Surrogate-model predictions

B on Hf's site next to P on Hf's site in monoclinic HfO2 (P21/c) was studied in ML-HSE (remark: shallow levels aren't counted), where its transition level above valence band (0/-2) equals 4.21 eV.

Within ML-HSE, a nearest-neighbor V(Si)–N(i) pair in alpha-quartz silica (P3_221, no. 154) (remark: shallow levels aren't counted) is found to have a transition level above valence band (0/-1) of 3.15 eV.

A nearest-neighbor I(O)–V(Be) pair in wurtzite beryllium oxide was studied in ML-predicted HSE (remark: shallow levels aren't counted), where its transition level above valence band (+3/+2) equals 0.78 eV.

Hf on Si's site next to Sc on Si's site in beta-Si3N4 (P63/m) was studied in surrogate HSE (remark: shallow levels aren't counted), where its transition level above valence band (-2/-3) equals 5.38 eV.

Within estimated HSE, a nearest-neighbor Ga(Al)–H(i) pair in wurtzite aluminum nitride (P6_3mc, no. 186) is found to have a binding energy (positive if they attract) (between neutral defects) of -0.02 eV.

A nearest-neighbor As(Se)–Mg(Zn) pair in cubic zinc selenide was studied in ML-HSE, where its binding energy (positive if they attract) (As_Se(-1) + Mg_Zn(0) → As_Se–Mg_Zn(-1)) equals 0.06 eV.

Within estimated HSE, tin interstitial migration in cubic calcium fluoride (Fm-3m, no. 225) (fluorite-type, 4+ charge state) is found to have a migration barrier of 2.66 eV.

Within ML-HSE, a nearest-neighbor N(O)–Co(i) pair in beta-gallium(III) oxide (remark: shallow levels aren't counted) is found to have a transition level above valence band (+2/+1) of 1.41 eV.

F on S's site next to Hf on Mo's site in 2H-MoS2 (P63/mmc) was studied in ML-HSE (remark: shallow levels aren't counted), where its transition level above valence band (-1/-2) equals 1.39 eV.

A nearest-neighbor Ga(C)–Te(Si) pair in 4H-silicon carbide (P6_3mc, no. 186) was studied in surrogate HSE, where its binding energy (positive if they attract) (Ga_C(-1) + Te_Si(0) → Ga_C–Te_Si(-1)) equals 0.68 eV.

Within ML-predicted HSE, Li on In's site next to S on O's site in bixbyite In2O3 (Ia-3) (remark: shallow levels aren't counted) is found to have a transition level above valence band (+5/+4) of 0.81 eV.

A nearest-neighbor In(Hf)–Zn(Hf) pair in hafnon (hafnium silicate) was studied in surrogate HSE, where its binding energy (positive if they attract) (In_Hf(-1) + Zn_Hf(-2) → In_Hf–Zn_Hf(-3)) equals -0.59 eV.

A nearest-neighbor Ca(C)–Sn(C) pair in cubic carbon (Fd-3m, no. 227) was studied in ML-predicted HSE, where its binding energy (positive if they attract) (Fermi level at the valence band's top) equals 4.69 eV.

Within ML-estimated HSE, diffusion of aluminum-site tungsten via aluminum vacancies in monoclinic aluminum oxide (C2/m, no. 12) (θ-phase, 2- charge state) is found to have a migration barrier of 3.06 eV.

A nearest-neighbor Ag(Ga)–P(As) pair in cubic gallium arsenide was studied in ML-predicted HSE (remark: shallow levels aren't counted), where its transition level above valence band (-1/-2) equals 0.65 eV.

A nearest-neighbor Ag(Ge)–H(i) pair in diamond-cubic germanium was studied in ML-HSE (remark: shallow levels aren't counted), where its transition level below conduction band (-1/-2) equals 0.1 eV.

Within ML-estimated HSE, In on Ga's site next to W on Ga's site in wurtzite GaN (P63mc) is found to have a binding energy (positive if they attract) (In_Ga(0) + W_Ga(0) → In_Ga–W_Ga(0)) of 0.05 eV.

A nearest-neighbor La(Zn)–O(i) pair in monoclinic IGZO (P2/m, no. 10) (ordered alloy structure) was studied in surrogate HSE, where its binding energy (positive if they attract) (Fermi level at the conduction band's bottom) equals 1.64 eV.

Within ML-predicted HSE, Be on Hf's site next to Te on O's site in HfZrO4 (Pc) (an ordered alloy) is found to have a binding energy (positive if they attract) (Be_Hf(0) + Te_O(+4) → Be_Hf–Te_O(+4)) of 5.46 eV.

A nearest-neighbor Cd(B)–Mg(B) pair in h-boron nitride (P6_3/mmc, no. 194) was studied in surrogate HSE, where its binding energy (positive if they attract) (Fermi level at the valence band's top) equals 0.97 eV.

Within ML-predicted HSE, Fe on Ti's site next to Y on Ti's site in anatase TiO2 (I41/amd) (remark: shallow levels aren't counted) is found to have a transition level below conduction band (+2/+1) of 2.9 eV.

A nearest-neighbor Fe(i)–H(i) pair in zinc-blende aluminum arsenide (F-43m, no. 216) was studied in estimated HSE, where its binding energy (positive if they attract) (Fe_i(+1) + H_i(+1) → Fe_i–H_i(+2)) equals -0.1 eV.

Within ML-predicted HSE, a nearest-neighbor Ga(In)–Co(i) pair in zinc-blende indium phosphide (F-43m, no. 216) is found to have a binding energy (positive if they attract) (Ga_In(0) + Co_i(+1) → Ga_In–Co_i(+1)) of 0.1 eV.

Within surrogate HSE, bismuth interstitial migration in tetragonal tin dioxide (P4_2/mnm, no. 136) (rutile, 5+ charge state) is found to have a migration barrier of 1.67 eV.

Ca on La's site next to interstitial Cu in rhombohedral LaAlO3 (R-3c) was studied in estimated HSE, where its binding energy (positive if they attract) (Ca_La(-1) + Cu_i(+1) → Ca_La–Cu_i(0)) equals 0.48 eV.

Molybdenum interstitial migration in cubic zinc telluride (F-43m, no. 216) (zinc-blende, 3+ charge state) was studied in ML-predicted HSE, where its migration barrier equals 1.46 eV.

A nearest-neighbor Ge(Si)–V(Si) pair in zinc-blende SiGe (F-43m, no. 216) (ordered alloy structure) was studied in ML-HSE (remark: shallow levels aren't counted), where its transition level below conduction band (0/-1) equals 0.67 eV.

A nearest-neighbor Fe(W)–V(S) pair in tungstenite (tungsten disulfide) (P6_3/mmc, no. 194) was studied in ML-estimated HSE (remark: shallow levels aren't counted), where its transition level above valence band (-1/-2) equals 0.89 eV.

Within surrogate HSE, Y on Sc's site next to a vacancy of Sc in cubic Sc2O3 (Ia-3) is found to have a binding energy (positive if they attract) (Y_Sc(0) + v_Sc(+1) → Y_Sc–v_Sc(+1)) of 0.38 eV.

Within ML-estimated HSE, a nearest-neighbor Be(In)–Si(Ga) pair in CuAu-type InGaAs2 (ordered alloy structure) is found to have a binding energy (positive if they attract) (Fermi level at the conduction band's bottom) of 0.24 eV.

Within ML-HSE, a nearest-neighbor S(Si)–Fe(i) pair in diamond cubic silicon is found to have a binding energy (positive if they attract) (Fermi level at the conduction band's bottom) of 0.96 eV.

Within ML-predicted HSE, a nearest-neighbor Na(Mg)–Te(O) pair in rock-salt magnesium oxide is found to have a binding energy (positive if they attract) (Na_Mg(-1) + Te_O(0) → Na_Mg–Te_O(-1)) of 0.19 eV.